Learned estimates of DFT results for real and hypothetical materials (not simulated directly):

compound  space group  system  functional  remark  result
LaNbO4  C2/c, #15  praseodymium substitutional on lanthanum (Pr_La), under the most favorable growth conditions for the defect  ML-r2SCAN with HSE06 band edges  further charges may be stable  formation energy with Fermi level in mid gap 0.02 eV
As–Sb–Se–S glass (8 at.% As, 41 at.% Sb, 6 at.% Se and 45 at.% S)  -  -  ML-r2SCAN with HSE06's shift  a learned potential made the glass; this method failed a lab check  predicted Tauc gap 1.33 eV
Ir2NbAl  Fm-3m  Nb and Ir on each other's sites, charge: 0  ML-r2SCAN  -  energy to exchange two nearby atoms 1.31 eV
Ba2Dy2O5/GaN gate stack  -  -  ML-r2SCAN with hybrid band edges  a learned potential made the glass; this method failed a lab check; 4f levels left out  electron barrier 1.20 eV